# Predictions of a model fitted to DFT

| Crystal | Symmetry | Theory | Direction-averaged coefficient of linear thermal expansion (CLTE) at room temperature [ppm/K] |
|---|---|---|---|
| La₅Pt₂Sb | I4/mcm, no. 140 | ML-r2SCAN | 13.8 |